Properties predicted by machine learning for known or invented materials:

Formula & Symmetry & Case & Theory & Remark & Result \\
\hline
BaTi2Sn3Ir2Pt & Cmmm, orthorhombic & neutral vacant Ba site, Ba-rich limit & ML-DFT (r2SCAN) & - & ΔEf 3.29 eV \\
hexagonal Ru (0001) on a trigonal SiO2 (10-10) substrate & - & - & ML-r²SCAN+rVV10 & this method failed a lab check & work of interfacial separation 2.64 J/m2 \\